Machine-learning estimates, not calculations

[surrogate r²SCAN+rVV10] P63/mcm Zr5Al3C(10-10) on Pm-3m KZnF3(110) (remark: this method failed a lab check: work of separation): work of interfacial separation = 1.66 J/m2